Estimated by a model fitted to DFT

Crystal; Space group; System; Theory; Remark; Result
monoclinic ZrO2; P21/c; Ti on Zr's site next to interstitial vanadium (V, which isn't a vacancy); surrogate HSE; -; binding energy E_b (> 0 is attractive) for Ti_Zr[1−] + vanadium_i[1−] → (Ti_Zr-vanadium_i)[2−] 0.42 eV
HfO2; Pca21; first-neighbour pair formed by Ba occupying one Hf site and Ti occupying one Hf site; ML-estimated HSE06; shallow levels aren't counted; location of ε(-2/-3) above the valence band edge 4.32 eV
wurtzite GaN; P63mc; Hf on the Ga sublattice directly beside Ca substituting for Ga; ML-estimated HSE06; -; binding energy of the pair in charge state 0 0.57 eV
α-quartz SiO2; -; single Be atom replacing Si adjacent to an extra F atom between lattice sites; surrogate HSE06; -; binding energy of the -3 complex -1.7 eV
SiC; P63mc; Ru interstitial with charge +1, 4H; ML-predicted HSE06; -; migration barrier 2.28 eV
α-Al2O3; R-3c; Ge replacing an Al atom paired with Li substituting for Al; surrogate HSE06; -; energy gain upon Ge_Al(+1) + Li_Al(-2) → Ge_Al–Li_Al(-1) 1.18 eV